Machine-learning estimates, not calculations

Task: estimate the ML-HSE06 result for the Fe_Al substitutional defect adjacent to Ga at a site normally held by Al in alpha-Al2O3 [R-3c] (remark: shallow levels aren't counted).
Answer: transition level below conduction band (0/-1) 3.87 eV